ML-r2SCAN+U gives MnTi2O6(100) surface in #109 a surface energy of 0.97 J/m2. ML-HSE06 with spin–orbit coupling predicts that the AlxGa1−xAs (x = 0.4375)/Ge1−xSnx (x = 0.0625) interface grown on In0.125Al0.875As(001) (remark: this method failed a lab check) has an electron barrier from the first layer into the second of -0.42 eV. ML-r2SCAN+rVV10 gives the Ru(0001)/ML WS2 contact a unrelaxed work of separation of 1.48 J/m². ML-r2SCAN+rVV10 predicts that Ir(111) in contact with B-terminated Ta2B(001) (remark: this method failed a lab check) has a work of separation of 5.40 J/m². ML-r2SCAN with HSE06 band edges predicts that Si(110) with a NbRh overlayer, with segregated Sb (remark: this method failed a lab check) has an electron barrier of 0.44 eV. ML-r²SCAN predicts that the Al_Si–Si_Al double antisite in Ti2AlSi2 in #127 (charge: 0) has an energy to exchange two nearby atoms of 0.81 eV. ML-r2SCAN with hybrid band edges gives amorphous Si2Tb2S7 on InP (remark: a learned potential made the glass; this method failed a lab check; 4f levels left out) an electron barrier of 2.12 eV. ML-r2SCAN+rVV10 with HSE06 band edges predicts that R-3m PdCoO2(0001) on P21/m PbTi3O7(001) (remark: this method failed a lab check) has an electron barrier of 0.98 eV. ML-r²SCAN predicts that K2Zn2PdO4 in #84 has a static dielectric constant of 9.1. an ML model of the study of a defect (r2SCAN+rVV10, against HSE06's band edges) gives H at an interstitial site in SiTeS in #14 (remark: further charges may be stable) a defect's formation energy in mid-gap, under the growth that favours it of 1.70 eV. ML-r²SCAN predicts that ScNiGa3(101) surface in #62 has a surface energy of 1.31 J/m2. ML-r²SCAN predicts that Zr3Rh in #216 has a bulk modulus of 121 GPa. ML-r²SCAN predicts that KIn(SeO3)2 in Pnma has an electron effective mass of 0.81 m_e. ML-r2SCAN+rVV10 gives AlSiAsS in P3m1 (at 300 K) an isotopically pure lattice thermal conductivity of 37 W/(m K). ML-HSE predicts that V2Te3 in R3 has a predicted band gap of 0.04 eV. ML-r2SCAN+rVV10 gives TiN(001) in contact with BaO-terminated BaSnO3(001) (remark: this method failed a lab check) a work of separation of 0.70 J/m². ML-r²SCAN gives PtMo5Si2 in #115 a bulk modulus of 267 GPa. ML-r2SCAN+U+rVV10 gives Cu2Nb2O7 in C2/c a bulk modulus of 80 GPa. ML-r2SCAN+rVV10 predicts that Cu3Al(100) [Pmmn] on Sr3P4(010) [Fdd2] (remark: this method failed a lab check) has a work of separation of 1.22 J/m². ML-r2SCAN+rVV10 gives Ga19Sb60Te21 glass (remark: a learned potential made the glass) a formation energy of 0.00 eV/atom. ML-r2SCAN+rVV10 predicts that Na2Pt(OH)6 (2L) (remark: this method failed a lab check) has a work of separation of 0.620 J/m². ML-HSE predicts that K3Rb2SrCeF12 in #166 has a predicted band gap of 1.04 eV. ML-HSE predicts that an Al-on-Zn substitution in Mg2Zn3SeS4 in #119 (remark: further charges may be stable) has a transition level above valence band (+1/0) of 3.47 eV. ML-r²SCAN predicts that La4Ru2Sn in #9 has a shear modulus of 19.7 GPa.